Machine-learning estimates for known or invented materials (not simulated directly).

[ML-r²SCAN] Mg4Re5Si5Mo8 (R-3m): shear modulus = 95 GPa
[ML-r²SCAN] Mo4RhSiB2 (I4/mcm): shear modulus = 137 GPa
[ML-r²SCAN] SrBeF4 (P2_1/c): shear modulus = 28.5 GPa
[ML-r2SCAN+rVV10] ordered Cs0.5K1.5AsS3 (Pm): shear modulus = 8.4 GPa
[ML-r²SCAN] Sc2Ta21Be6Ge5 (Cmmm): shear modulus = 88 GPa
[ML-r2SCAN+rVV10] Co8Sn3GeSe9O3 (P-1): shear modulus = 30.4 GPa
[ML-r²SCAN] CaY2AgAu2In3 (Amm2): shear modulus = 35.2 GPa
[ML-r²SCAN] CaTi9Pb2O21 (C2): shear modulus = 60 GPa
[ML-r2SCAN+rVV10] ordered CaHf0.75Zr0.25Sc2Te6 (P1): shear modulus = 19.6 GPa
[ML-r²SCAN] Ce6Si17Ge2Pt11 (Cmce): shear modulus = 69 GPa
[ML-r2SCAN+rVV10] Cd2Ca2Sb2Se (I4/mmm): shear modulus = 25.0 GPa
[ML-r2SCAN+rVV10] Ge11H11ClO3 (P2_1): shear modulus = 7.8 GPa